# Neural-network predictions for materials that may not exist

| Formula | Space group | Case | Method | Remark | Result |
|---|---|---|---|---|---|
| TiZrPbCaO6 | P21, monoclinic | - | ML-r2SCAN+U and HSE06 | - | ε(0) 77 |
| (110)-oriented molybdic oxide surface | Pa-3, cubic | - | ML-r2SCAN+U | - | ionization potential (IP) 8.52 eV |
| RhSb/N-terminated diamond(110) stack | - | - | ML-DFT-r2SCAN | - | interface energy E_int 5.07 J/m2 |
| ZrSi2 on AlGaN2(000-1) | - | - | ML-DFT-r2SCAN | - | interface energy E_int 0.45 J/m2 |
| orthorhombic AlInN2(100) [wurtzite (11-20)] on top of trigonal SrMg2As2(10-11) | - | - | ML-r2SCAN+rVV10 | this method failed a lab check | interface separation energy 1.33 J/m2 |
| Cu-Y glass (42 at.% Y, balance Cu) | - | - | ML-DFT-r2SCAN | a learned potential made the glass; the modulus is about 15% above a fully relaxed glass's | elastic modulus (E) 49.9 GPa |
| amorphous B-Al-O (cation ratio B:Al = 66:34) | - | - | ML-DFT-r2SCAN | a learned potential made the glass | static dielectric constant 4.78 |
| HfTaC2 | P4/mmm | (102) surface | ML-r2SCAN+rVV10 | - | surface energy per unit area 2.13 J/m2 |